Estimated by a model fitted to DFT

Task: estimate the surrogate r²SCAN+rVV10 result for a film of orthorhombic PtSi(011) on hcp Os(101̄0).
Answer: work of separation 3.78 J/m²

Task: estimate the surrogate r²SCAN+rVV10 result for a film of cubic YH₂(110) on trigonal MgCl₂(0001) (remark: this method failed a lab check: work of separation).
Answer: work of separation 0.5 J/m²

Task: estimate the surrogate r²SCAN+rVV10 result for P4/mmm CoPt(001) on Fm-3m Au(111).
Answer: work of separation 3.42 J/m²

Task: estimate the surrogate r²SCAN+rVV10 result for a film of cubic NaBr(110) on orthorhombic Sr₃GeO(100).
Answer: work of separation 0.53 J/m²

Q: What does surrogate r²SCAN+rVV10 give for a film of B₂₇-TiB(001) on hexagonal AlB₂(101̄1)?
A: The work of separation is 3.77 J/m².

Task: estimate the surrogate r²SCAN+rVV10 result for a film of chalcopyrite CuInTe₂(110) on hexagonal CdSe(112̄0).
Answer: work of separation 0.26 J/m²

Q: What does surrogate r²SCAN+rVV10 give for a film of tetragonal MnIr(112) on rhombohedral Y₆WO₁₂(101̄1) (remark: this method failed a lab check: work of separation)?
A: The work of separation is 1.87 J/m².

Q: What does surrogate r²SCAN+rVV10 give for a film of orthorhombic ZrGe₂(021) on fluorite ThO₂(110) (remark: this method failed a lab check: work of separation)?
A: The work of separation is 0.67 J/m².

Q: What does surrogate r²SCAN+rVV10 give for R3m MoS2(0001) on P-43m Cu3TaS4(110)?
A: The work of separation is 0.39 J/m².

Q: What does surrogate r²SCAN+rVV10 give for a film of L12 NbIr₃(110) on fcc Pt(110)?
A: The work of separation is 6.74 J/m².

Q: What does surrogate r²SCAN+rVV10 give for a film of cubic ScS(100) on cubic Lu₂Ti₂O₇(100) (remark: this method failed a lab check: work of separation)?
A: The work of separation is 1.38 J/m².

Q: What does surrogate r²SCAN+rVV10 give for Pm-3m ThTe(111) on P213 PtAl(110)?
A: The work of separation is 3.34 J/m².

Q: What does surrogate r²SCAN+rVV10 give for a film of tetragonal ZnGa₂Te₄(100) on tetragonal BaHfN₂(001)?
A: The work of separation is 0.52 J/m².

Q: What does surrogate r²SCAN+rVV10 give for a film of cubic V₃Si(111) on orthorhombic SrZnO₂(001) (remark: this method failed a lab check: work of separation)?
A: The work of separation is 2.53 J/m².

Q: What does surrogate r²SCAN+rVV10 give for an Ag(111) coating on BaWO₄(101) (remark: this method failed a lab check: a work of adhesion's change between two substrates)?
A: The work of separation is 0.45 J/m².

Task: estimate the surrogate r²SCAN+rVV10 result for a film of antiperovskite Ti₃InN(110) on tetragonal VNi₃(001).
Answer: work of separation 4.44 J/m²

Task: estimate the surrogate r²SCAN+rVV10 result for a film of hexagonal SrAg₅(112̄1) on cubic Nb₃Ge(100).
Answer: work of separation 2.49 J/m²

Q: What does surrogate r²SCAN+rVV10 give for P63/mmc Ru(0001) on Pn-3m SiC2N4(100) (remark: this method failed a lab check: work of separation)?
A: The work of separation is 1.15 J/m².

Task: estimate the surrogate r²SCAN+rVV10 result for a Pt(001) coating on LaPO₄(001) (remark: this method failed a lab check: a work of adhesion's change between two substrates).
Answer: work of separation 0.94 J/m²

Q: What does surrogate r²SCAN+rVV10 give for a film of fcc Pd(110) on D03 Fe₃Al(100)?
A: The work of separation is 4.54 J/m².

Task: estimate the surrogate r²SCAN+rVV10 result for a film of cubic HfRu(100) on fcc Ag(100).
Answer: work of separation 3 J/m²

Task: estimate the surrogate r²SCAN+rVV10 result for a film of cubic YSe(100) on half-Heusler YNiSb(100) (remark: this method failed a lab check: work of separation).
Answer: work of separation 1.12 J/m²

Q: What does surrogate r²SCAN+rVV10 give for I4/mmm NbGa3(001) on Pnma SrHfO3(010) (remark: this method failed a lab check: work of separation)?
A: The work of separation is 1.2 J/m².

Task: estimate the surrogate r²SCAN+rVV10 result for Pm-3m CoAl(110) on Im-3 IrAs3(110) (remark: this method failed a lab check: work of separation).
Answer: work of separation 2.54 J/m²

Task: estimate the surrogate r²SCAN+rVV10 result for a film of hexagonal Co(0001) on cubic Rb₂Te(110) (remark: this method failed a lab check: work of separation).
Answer: work of separation 0.8 J/m²

Q: What does surrogate r²SCAN+rVV10 give for a film of tetragonal PdHg(110) on tetragonal WB(001)?
A: The work of separation is 2.43 J/m².

Q: What does surrogate r²SCAN+rVV10 give for a film of orthorhombic Ru₄Si₃(001) on orthorhombic RuP₂(010) (remark: this method failed a lab check: work of separation)?
A: The work of separation is 3.46 J/m².

Q: What does surrogate r²SCAN+rVV10 give for a film of rhombohedral Ni₃Se₂(101̄1) on cubic Ir₃Ge₇(100)?
A: The work of separation is 1.57 J/m².

Task: estimate the surrogate r²SCAN+rVV10 result for a film of orthorhombic BaSiO₃(001) on cubic InAs(110).
Answer: work of separation 0.38 J/m²

Q: What does surrogate r²SCAN+rVV10 give for a film of C49 ZrSi₂(001) on fcc Cu(110)?
A: The work of separation is 3 J/m².

Task: estimate the surrogate r²SCAN+rVV10 result for Fd-3m MgAl2O4(110) on Pnnm InS(100).
Answer: work of separation 0.57 J/m²

Q: What does surrogate r²SCAN+rVV10 give for a film of cubic Co₂MnSi(110) on cubic GaAs(100) (remark: this method failed a lab check: work of separation)?
A: The work of separation is 2.31 J/m².